At the ML-r2SCAN+rVV10 with HSE06 band edges level, the HfMo$_2$(100)/ZnTiO$_3$(10$\bar{1}$4) contact (remark: this method failed a lab check) shows an electron barrier of 0.83 eV.